Estimates, from a fitted model

For each compound: ML-estimated bulk modulus [gigapascals]; ML-estimated characteristic Debye temperature [kelvin]; ML-estimated total thermal conductivity [W/(m K)]; ML-estimated average atomic volume [Å^3]; ML-estimated ΔH_f [eV/atom]
CHo2N6Ti4 is 220 638 12 10.9 -1.67
Cl2H16MgO16 is 22 364 1.3 9.3 -0.88
K0.99Cs0.01I is 12 128 2.3 44 -1.70
HgO4Sc2 is 160 366 4.2 12.9 -2.94
HfSe4Ti is 39 208 2.7 23 -1.33
Ta0.13W0.87B is 350 554 36 10.3 -0.44
Pr2Zr2Te4O19 is 110 402 2.0 13.6 -2.28
NaBrO2 is 25 236 1.7 16.3 -0.76
RuSi2 is 200 600 17 13.8 -0.50
B66Nd is 210 1194 66 7.7 -0.14
Br6Cu4O19 (P3) is 27 259 2.0 14.4 -0.21
La0.8Sm0.2Ru1.8P2 is 110 366 9 17.5 -1.09
MnYSe3 is 59 240 1.4 23 -1.43
Sr2Cu3BO7 is 100 402 2.5 12.2 -1.99
Al2Cs3F19Tl4Zn3 is 43 238 0.74 16.7 -2.82
PbZr0.133Ir0.007Ti0.56Pd0.3O3 is 90 290 1.4 13.3 -2.04
Sn(Ta3S4)2 is 110 269 2.7 18.5 -1.07
HoO is 150 361 25 13.8 -3.12
AgErP2 is 100 303 18 18.5 -0.83
Zr0.95Ni0.05 is 90 203 10 23 -0.12
CsH3Mg is 20 285 3.0 17.5 -0.35
CaCe3 (P6_3/mmc) is 19 142 9 38 -0.04
Br9Cs3Pr2 is 15 131 0.41 37 -2.25
Al2Co2Se2SiTe is 63 297 5.1 19.6 -0.59
Ta0.84W0.16 is 210 274 43 17.7 -0.03
HoPbRh is 110 213 9 21 -0.75
Ga13O2 is 64 295 3.4 19.2 -0.41
C3Na is 39 412 14 14.3 0.16
MnRu0.8Fe0.2P is 160 415 4.7 13.1 -0.56
Rb1.56Cu2.3Ti5.7O16 is 120 485 2.4 12.3 -2.68
Ga7Sb2H9C2 is 26 276 3.7 15.6 -0.07
Nb5Pd22 is 200 322 30 14.9 -0.32